Properties predicted by machine learning for materials that may not exist (not first-principles results).

Cmcm TiSi2(010) on Cm ScAl3N4(010) [wurtzite (11-20)] by ML-r2SCAN+rVV10 with HSE06 band edges (remark: this method failed a lab check) -> E_c − E_F at the interface 1.8 eV
B2 VTc (100)/cubic GaSb (100) stack by ML-r2SCAN+rVV10 with HSE06 band edges (remark: this method failed a lab check) -> E_c − E_F at the interface 0.6 eV
cubic La (111)/rhombohedral AlF3 (11-20) stack, coincidence cell 3 by ML-r2SCAN+rVV10 with HSE06 band edges (remark: this method failed a lab check) -> E_c − E_F at the interface 2.3 eV
hexagonal Nb3Se4 (10-10)/TiO2 (110) (P42/mnm) stack by ML-r2SCAN+rVV10 with HSE06 band edges (remark: this method failed a lab check) -> E_c − E_F at the interface 0.4 eV
bcc Na (111)/monoclinic ZnSiO3 (100) stack by ML-r2SCAN+rVV10 with HSE06 band edges (remark: this method failed a lab check) -> E_c − E_F at the interface 1.0 eV
cubic YZn (100)/rock-salt MgO (100) stack by ML-r2SCAN+rVV10 with HSE06 band edges (remark: this method failed a lab check) -> E_c − E_F at the interface 2.5 eV
L12 HfIr3 (100)/rock-salt DyP (100) stack by ML-r2SCAN+rVV10 with HSE06 band edges (remark: this method failed a lab check; 4f levels left out) -> E_c − E_F at the interface 0.0 eV
cubic FeRh (110)/rock-salt MgO (100) stack, coincidence cell 2 by ML-r2SCAN+rVV10 with HSE06 band edges (remark: this method failed a lab check) -> E_c − E_F at the interface 3.4 eV
Pm-3m TiTc(110) on P63/mmc BN(0001) by ML-r2SCAN+rVV10 with HSE06 band edges (remark: this method failed a lab check) -> E_c − E_F at the interface 2.2 eV
hexagonal LiPd (0001)/orthorhombic Rh2O3 (100) stack by ML-r2SCAN+rVV10 with HSE06 band edges (remark: this method failed a lab check) -> E_c − E_F at the interface 1.1 eV
P63/mmc Cd(0001) on Pnnm RuAs2(010) by ML-r2SCAN+rVV10 with HSE06 band edges (remark: this method failed a lab check) -> E_c − E_F at the interface 0.0 eV
L21 Co2MnSn (110)/antifluorite Na2Te (111) stack, coincidence cell 2 by ML-r2SCAN+rVV10 with HSE06 band edges (remark: this method failed a lab check) -> E_c − E_F at the interface 0.7 eV
cubic YIr2 (110)/rhombohedral RbHoO2 (10-14) stack by ML-r2SCAN+rVV10 with HSE06 band edges (remark: this method failed a lab check; 4f levels left out) -> E_c − E_F at the interface 1.5 eV
hexagonal WN (0001)/wurtz-stannite Cu2HgSiS4 (010) stack by ML-r2SCAN+rVV10 with HSE06 band edges (remark: this method failed a lab check) -> E_c − E_F at the interface 0.7 eV
cubic HfRu (110)/orthorhombic AlInN2 (010) [wurtzite (10-10)] stack by ML-r2SCAN+rVV10 with HSE06 band edges (remark: this method failed a lab check) -> E_c − E_F at the interface 0.4 eV
orthorhombic Ir3Si4 (100)/cubic LaAlO3 (100) stack, coincidence cell 2 by ML-r2SCAN+rVV10 with HSE06 band edges (remark: this method failed a lab check) -> E_c − E_F at the interface 0.8 eV
tetragonal NbAs (001)/monoclinic TiS3 (10-1) stack by ML-r2SCAN+rVV10 with HSE06 band edges (remark: this method failed a lab check) -> E_c − E_F at the interface 0.3 eV
Fm-3m Ag(110) on R-3m CaCN2(01-12) by ML-r2SCAN+rVV10 with HSE06 band edges (remark: this method failed a lab check) -> E_c − E_F at the interface 2.6 eV
trigonal Ta2C (01-11)/tetragonal Cu2HgGeS4 (110) stack by ML-r2SCAN+rVV10 with HSE06 band edges (remark: this method failed a lab check) -> E_c − E_F at the interface 0.3 eV
NaCl-type ThSe (100)/cubic BaF2 (111) stack by ML-r2SCAN+rVV10 with HSE06 band edges (remark: this method failed a lab check) -> E_c − E_F at the interface 1.2 eV
fcc Au (111)/rock-salt NiO (100) stack by ML-r2SCAN+rVV10 with HSE06 band edges (remark: this method failed a lab check) -> E_c − E_F at the interface 3.0 eV
cubic ScAl3 (100)/rhombohedral NiCl2 (0001) stack by ML-r2SCAN+rVV10 with HSE06 band edges (remark: this method failed a lab check) -> E_c − E_F at the interface 1.1 eV
bcc Li (100)/GeSb2Se4 (0001) (R-3m) stack, coincidence cell 2 by ML-r2SCAN+rVV10 with HSE06 band edges (remark: this method failed a lab check) -> E_c − E_F at the interface -0.1 eV
tetragonal FePd (001)/orthorhombic P2O5 (100) stack by ML-r2SCAN+rVV10 with HSE06 band edges (remark: this method failed a lab check) -> E_c − E_F at the interface 1.0 eV
trigonal ZrTe2 (0001)/cubic InAs (110) stack by ML-r2SCAN+rVV10 with HSE06 band edges (remark: this method failed a lab check) -> E_c − E_F at the interface 0.0 eV
hexagonal LaZn5 (0001)/rhombohedral MnTiO3 (01-12) stack by ML-r2SCAN+rVV10 with HSE06 band edges (remark: this method failed a lab check) -> E_c − E_F at the interface 1.0 eV
bcc Nb (110)/orthorhombic SrBi2Ta2O9 (100) stack, coincidence cell 2 by ML-r2SCAN+rVV10 with HSE06 band edges (remark: this method failed a lab check) -> E_c − E_F at the interface 0.8 eV
C2/c Ta6S(10-1) on Amm2 BaTiO3(100) by ML-r2SCAN+rVV10 with HSE06 band edges (remark: this method failed a lab check) -> E_c − E_F at the interface 0.3 eV
hexagonal Ti2AlC (0001)/rhombohedral GeSb2Te4 (0001) stack by ML-r2SCAN+rVV10 with HSE06 band edges (remark: this method failed a lab check) -> E_c − E_F at the interface -0.2 eV
P63/mmc Tl(10-11) on C2/c Nb2O5(100) by ML-r2SCAN+rVV10 with HSE06 band edges (remark: this method failed a lab check) -> E_c − E_F at the interface 0.1 eV
Pm-3n W(100) on Ia-3 Mg3P2(110) by ML-r2SCAN+rVV10 with HSE06 band edges (remark: this method failed a lab check) -> E_c − E_F at the interface 0.4 eV
orthorhombic YGe (010)/tetragonal ZnSnAs2 (100) stack by ML-r2SCAN+rVV10 with HSE06 band edges (remark: this method failed a lab check) -> E_c − E_F at the interface 0.2 eV